Task: estimate the ML-r2SCAN result for the (10-10) surface of MgO (P63mc).
Answer: valence band maximum below the vacuum level 5.55 eV

Q: What does ML-r2SCAN give for the (001) facet of copper gold tantalum sulfide CuAu₂TaS₄ (P4̄2m)?
A: The valence band maximum below the vacuum level is 4.72 eV.

Task: estimate the ML-r2SCAN result for the (100) facet of calcium beryllium chloride CaBeCl₄ (I4₁/amd).
Answer: valence band maximum below the vacuum level 8.09 eV

Task: estimate the ML-r2SCAN result for the (010) facet of NiMoO₄ (nickel(II) molybdate) (Cmcm).
Answer: valence band maximum below the vacuum level 8.20 eV

Task: estimate the ML-r2SCAN result for the (001) facet of calcium magnesium tin oxide Ca₂Mg₅Sn₁₀O₂₁ (P2₁/c).
Answer: valence band maximum below the vacuum level 5.24 eV

Q: What does ML-r2SCAN give for the (111) facet of lanthanum aluminum hydride La₂AlH₉ (Fm3̄m)?
A: The valence band maximum below the vacuum level is 5.14 eV.

Q: What does ML-r²SCAN+rVV10 give for the (112̄0) Al₄CdP₄Se surface (R3m)?
A: The valence band maximum below the vacuum level is 5.85 eV.

Task: estimate the ML-r2SCAN result for the (102) AsBePSi surface (I2₁2₁2₁).
Answer: valence band maximum below the vacuum level 5.52 eV

Q: What does ML-r²SCAN+rVV10 give for the (130) surface of SbO2H5Cl6 (C2/c)?
A: The valence band maximum below the vacuum level is 7.56 eV.

Q: What does ML-r2SCAN give for the (100) BeGe₂HgP₄ surface (I4̄)?
A: The valence band maximum below the vacuum level is 5.29 eV.

Q: What does ML-r²SCAN+rVV10 give for the (001) B₂CdSe₄ surface (Pban)?
A: The valence band maximum below the vacuum level is 5.75 eV.

Task: estimate the ML-r²SCAN+rVV10 result for the (111) surface of Cs2Ca3Cl8 (C2/m).
Answer: valence band maximum below the vacuum level 6.92 eV